Estimated by a model fitted to DFT

{"formula": "NiAl(110) in contact with MgF2(101) (rutile structure)", "xc": "estimated r2SCAN+rVV10", "remark": "this method failed a lab check: a work of adhesion's change between two substrates", "work of separation [J/m²]": 0.52}
{"formula": "P213 CoSi(100) on Cmcm HfGe2(010)", "xc": "estimated r2SCAN+rVV10", "work of separation [J/m²]": 2.97}